Surrogate-model predictions

ML-estimated HSE06 gives Cd at a Hf site paired with a Cu atom at an interstitial site in monoclinic HfO2 a fixed-charge binding energy (q = +2) of 0.77 eV.

ML-predicted HSE06 predicts that F on Si's site next to Ge on Si's site in 4H-SiC in P63mc has a charge-conserving binding energy for F_Si(+2) + Ge_Si(0) → F_Si–Ge_Si(+2) of 0.14 eV.